Machine-learning estimates (not simulated directly):

Formula	Method	Remark	ρ [g/cm³]
amorphous Ni75Ge25 oxide	ML-r2SCAN+rVV10	a learned potential made the glass	5.3